ML-r²SCAN predicts that B–Ca–Si–O glass (20.9 at.% B, 12.3 at.% Ca, 7.8 at.% Si and 59.1 at.% O) (remark: a learned potential made the glass) has a static dielectric constant of 6.82.

ML-r²SCAN gives amorphous Nb oxynitride with 48% N (remark: a learned potential made the glass) a static dielectric constant of 32.5.

ML-r²SCAN gives Si–Sr–O–N glass (23.8 at.% Si, 23.8 at.% Sr, 14.1 at.% O and 38.2 at.% N) (remark: a learned potential made the glass) a static dielectric constant of 12.4.

ML-r²SCAN gives amorphous Ge30Sb10S26Te34 (remark: a learned potential made the glass) a static dielectric constant of 21.7.

ML-r²SCAN gives Al–Hf–Si–O–N glass (19.9 at.% Al, 14.5 at.% Hf, 3.8 at.% Si, 52.5 at.% O and 9.3 at.% N) (remark: a learned potential made the glass) a static dielectric constant of 12.8.

ML-r²SCAN gives amorphous Si45La40Hf15 oxynitride with 59% N (remark: a learned potential made the glass) a static dielectric constant of 18.8.

ML-r²SCAN predicts that amorphous Si70Al30 oxynitride with 51% N (remark: a learned potential made the glass) has a static dielectric constant of 7.5.

ML-r²SCAN predicts that In–Hf–Mg–O glass (18.3 at.% In, 14.5 at.% Hf, 5.3 at.% Mg and 61.8 at.% O) (remark: a learned potential made the glass) has a static dielectric constant of 17.0.